# Surrogate-model predictions for real and hypothetical materials (not simulated directly)

At the ML-r2SCAN+D3 level, non-crystalline Si9Sb12Te79 (remark: a learned potential made the glass) shows an estimated gap without tail states of 0.96 eV.
According to ML-r²SCAN, Ru6Ir5Ga3V7 (R3, #146) has a plasma frequency of 2.19 eV.
According to ML-r²SCAN, Cd3Ag2Ge2BRu2 (R-3m) has a plasma frequency of 4.68 eV.
According to ML-HSE06, Gd2La4Si3Se3O12 (Pbcm, #57) has an estimated band gap of 3.48 eV.
At the ML-r²SCAN level, Ni9Cu6CoIn4 (I4/mmm, #139) shows a bulk modulus of 161 GPa.
According to ML-HSE06+SOC, In0.6875Al0.3125As/MgSe on Zn0.03Cd0.97S(110) (remark: this method failed a lab check) has a hole barrier from the first layer into the second of 1.88 eV.
At the ML-r²SCAN level, V4AlTe6Se2 (R-3m, #166) shows a formation energy of -0.63 eV/atom.
According to ML-r2SCAN+U, with HSE06's ε∞, NiHfB2O6 (R-3, #148) has a static dielectric constant of 11.0.
According to ML-HSE06, In3ScC3 (P63/mmc, #194) has a formation energy of 0.14 eV/atom.
According to an ML model of a dielectric-dependent hybrid+SOC, the SrTiO3/LaAl0.25Y0.75O3 heterojunction on a (001) SrTiO3 substrate (remark: this method failed a lab check) has a hole barrier from the first layer into the second of 0.25 eV.
According to ML-r2SCAN with HSE06 band edges, a Va_C center in C16H17NO6 (P-1, #2) (optimal growth conditions for forming the defect) (remark: further charges may be stable) has a formation energy with Fermi level in mid gap of 0.49 eV.
According to ML-r²SCAN, a (1 0 3)-oriented Zn2Mg6Sr surface (P4/mmm, #123) has a surface energy of 0.76 J/m2.
At the ML-r²SCAN level, Pt3CTe (C2/c, #15) shows a resistivity at 300 K of 33.0 μΩ cm.
According to ML-r²SCAN, Ta2RaRb2O7 (I4/mmm, #139) has an electronic permittivity by r2SCAN of 4.02.
According to ML-RPBE, a (1 1 2)-oriented Ga3Pt12Mn surface (P4/mmm, #123) has an adsorption energy of O by RPBE of 0.98 eV.
According to ML-r²SCAN, CaPd3Ag2 (P6/mmm) has a formation energy of -0.33 eV/atom.